Estimates for ideal, clean interfaces

Q: What does estimated r2SCAN+rVV10 give for a V(110) coating on N-terminated Ti3AlN(111) (remark: this method has passed no lab check, and failed one on pairs that react)?
A: The work of separation is 5.06 J/m².

Task: estimate the estimated r2SCAN+rVV10 result for tetragonal La2O2Te(102) on top of orthorhombic SrCaSn(001).
Answer: work of separation 0.72 J/m²

Task: estimate the estimated r2SCAN+rVV10 result for fcc Ac(111) on top of bcc Nb(100).
Answer: work of separation 2.51 J/m²

Task: estimate the estimated r2SCAN+rVV10 result for trigonal HfTe2(0001) on top of cubic K2PtCl6(111) (remark: this method failed a lab check: work of separation).
Answer: work of separation 0.26 J/m²

Q: What does estimated r2SCAN+rVV10 give for cubic Li3Sb(110) on top of tetragonal CdSiAs2(110)?
A: The work of separation is 0.91 J/m².

Q: What does estimated r2SCAN+rVV10 give for Fm-3m YSe(100) on Pnma PbCl2(100) (remark: this method failed a lab check: work of separation)?
A: The work of separation is 0.79 J/m².

Q: What does estimated r2SCAN+rVV10 give for tetragonal TiSb2(110) on top of cubic Mo3Si(110)?
A: The work of separation is 3.54 J/m².

Q: What does estimated r2SCAN+rVV10 give for tetragonal CuAl2(110) on top of rhombohedral Zr3O(0001)?
A: The work of separation is 3.4 J/m².

Task: estimate the estimated r2SCAN+rVV10 result for tetragonal Ni3P(100) on top of cubic BaO(100) (remark: this method failed a lab check: work of separation).
Answer: work of separation 1.4 J/m²

Q: What does estimated r2SCAN+rVV10 give for Fm-3m HfB12(100) on Fm-3m Co(111)?
A: The work of separation is 4.74 J/m².

Q: What does estimated r2SCAN+rVV10 give for Pa-3 SrN2O6(100) on P4/nmm ThOS(001)?
A: The work of separation is 0.53 J/m².

Q: What does estimated r2SCAN+rVV10 give for tetragonal FePt(101) on top of hexagonal GaS(0001) (remark: this method failed a lab check: work of separation)?
A: The work of separation is 0.72 J/m².

Q: What does estimated r2SCAN+rVV10 give for cubic TbHg(111) on top of C49 ZrSi2(010)?
A: The work of separation is 2.92 J/m².

Task: estimate the estimated r2SCAN+rVV10 result for orthorhombic YGe(010) on top of rhombohedral CdCl2(0001) (remark: this method failed a lab check: work of separation).
Answer: work of separation 0.63 J/m²

Q: What does estimated r2SCAN+rVV10 give for orthorhombic PdSi(101) on top of orthorhombic BaH2(100) (remark: this method failed a lab check: work of separation)?
A: The work of separation is 1.45 J/m².

Task: estimate the estimated r2SCAN+rVV10 result for Fd-3m YIr2(110) on Pnma LaRhO3(100) (remark: this method failed a lab check: work of separation).
Answer: work of separation 3.36 J/m²

Q: What does estimated r2SCAN+rVV10 give for tetragonal CoPt(001) on top of orthorhombic Cu3Ge(100)?
A: The work of separation is 3.68 J/m².

Task: estimate the estimated r2SCAN+rVV10 result for L12 VRh3(111) on top of fcc Au(111).
Answer: work of separation 3.2 J/m²

Task: estimate the estimated r2SCAN+rVV10 result for tetragonal KrF2(112) on top of β-TeO3(11-20).
Answer: work of separation 0.73 J/m²

Task: estimate the estimated r2SCAN+rVV10 result for fcc Ag(111) on top of tetragonal MoSi2(110).
Answer: work of separation 2.27 J/m²

Q: What does estimated r2SCAN+rVV10 give for a Mg(0001) coating on La2SiO5(−101) (remark: this method failed a lab check: a work of adhesion's change between two substrates)?
A: The work of separation is 0.78 J/m².

Q: What does estimated r2SCAN+rVV10 give for a Re(0001) coating on YB2(10−11) (remark: this method has passed no lab check, and failed one on pairs that react)?
A: The work of separation is 3.91 J/m².

Task: estimate the estimated r2SCAN+rVV10 result for hexagonal LaSeF(0001) on top of monoclinic As2Te3(001).
Answer: work of separation 0.43 J/m²

Q: What does estimated r2SCAN+rVV10 give for a Pd(001) coating on Ta-terminated ε-TaN-type TaN(0001) (remark: this method has passed no lab check, and failed one on pairs that react)?
A: The work of separation is 5.83 J/m².